Surrogate-model predictions

With surrogate HSE06, we obtain for oxygen on the phosphorus site adjacent to a chromium interstitial defect in cubic indium(III) phosphide (space group F$\bar{4}$3m, no. 216) a binding energy for ($\mathrm{O_{P}}$-$\mathrm{Cr_{i}}$)$^{0}$ from $\mathrm{O_{P}}^{0}$ + $\mathrm{Cr_{i}}^{0}$ (isolated defects minus complex) of 0.68 eV.

With surrogate HSE06, we obtain for vacancy-mediated nitrogen diffusion on the silicon sublattice in 3C-silicon carbide (q = +2) a migration barrier of 7.5 eV.

Calculations on barium on the hafnium site adjacent to a nitrogen interstitial defect in baddeleyite-type hafnium dioxide with ML-predicted HSE06 yield a binding energy for ($\mathrm{Ba_{Hf}}$-$\mathrm{N_{i}}$)$^{3-}$ from $\mathrm{Ba_{Hf}}^{2-}$ + $\mathrm{N_{i}}^{-}$ (isolated defects minus complex) of 0.1 eV.

Calculations on zirconium on the lanthanum site adjacent to a nickel interstitial defect in hexagonal lanthanum(III) oxide with ML-HSE06 (remark: shallow levels aren't counted) yield a charge-state transition level (+/−) referenced to the VBM of 4.69 eV.

With ML-HSE06, we obtain for Sn on Al's site next to Zr on Al's site in alpha-Al2O3 (space group R-3c) a binding energy for ($\mathrm{Sn_{Al}}$-$\mathrm{Zr_{Al}}$)$^{2-}$ from $\mathrm{Sn_{Al}}^{-}$ + $\mathrm{Zr_{Al}}^{-}$ (isolated defects minus complex) of 1.04 eV.

With ML-estimated HSE06, we obtain for diffusion of interstitial bromine in rhombohedral yttrium oxyfluoride (q = +1) a migration barrier of 1.32 eV.

Calculations on Ag on Al's site next to Sc on Al's site in wurtzite AlN (space group P63mc) with ML-HSE06 (remark: shallow levels aren't counted) yield a charge-state transition level (+/0) referenced to the VBM of 0.33 eV.

Calculations on As on O's site next to O on Zr's site in monoclinic ZrO2 (space group P21/c) with ML-predicted HSE06 yield a binding energy for ($\mathrm{As_{O}}$-$\mathrm{O_{Zr}}$)$^{2-}$ from $\mathrm{As_{O}}^{-}$ + $\mathrm{O_{Zr}}^{-}$ (isolated defects minus complex) of 2.12 eV.

Calculations on B on Ga's site next to interstitial Cl in wurtzite GaN (space group P63mc) with ML-predicted HSE06 yield a binding energy for ($\mathrm{B_{Ga}}$-$\mathrm{Cl_{i}}$)$^{-}$ from $\mathrm{B_{Ga}}^{0}$ + $\mathrm{Cl_{i}}^{-}$ (isolated defects minus complex) of 1.03 eV.

With surrogate HSE06, we obtain for phosphorus on the germanium site adjacent to a nitrogen interstitial defect in alpha-quartz germanium oxide (space group P3$_1$21, no. 152) a binding energy for ($\mathrm{P_{Ge}}$-$\mathrm{N_{i}}$)$^{2+}$ from $\mathrm{P_{Ge}}^{+}$ + $\mathrm{N_{i}}^{+}$ (isolated defects minus complex) of -0.64 eV.

Calculations on B on Zr's site next to interstitial Cu in HfZrO4 (space group Pc) (an ordered alloy) with ML-predicted HSE06 (remark: shallow levels aren't counted) yield a charge-state transition level (+/0) referenced to the VBM of 2.78 eV.

Calculations on tantalum on the silicon site adjacent to titanium on the silicon site in beta-silicon nitride with surrogate HSE06 yield a binding energy for E$_F$ at midgap (isolated defects minus complex) of 0.34 eV.

With ML-predicted HSE06, we obtain for diffusion of interstitial vanadium in zinc-blende aluminum arsenide (q = +2) a migration barrier of 1.69 eV.

Calculations on selenium on the oxygen site adjacent to a lithium interstitial defect in alpha-quartz silicon dioxide with estimated HSE06 yield a binding energy for ($\mathrm{Se_{O}}$-$\mathrm{Li_{i}}$)$^{+}$ from $\mathrm{Se_{O}}^{0}$ + $\mathrm{Li_{i}}^{+}$ (isolated defects minus complex) of -0.01 eV.

Calculations on sulfur on the phosphorus site adjacent to a vacancy on the phosphorus sublattice in 3C-gallium(III) phosphide with estimated HSE06 yield a binding energy for ($\mathrm{S_{P}}$-$\mathrm{V_{P}}$)$^{2+}$ from $\mathrm{S_{P}}^{+}$ + $\mathrm{V_{P}}^{+}$ (isolated defects minus complex) of -0.16 eV.

Calculations on barium on the gallium site adjacent to a fluorine interstitial defect in monoclinic IGZO (space group P2/m, no. 10) (atomically ordered alloy) with ML-predicted HSE06 (remark: shallow levels aren't counted) yield a charge-state transition level (2+/+) under the CBM of 2.94 eV.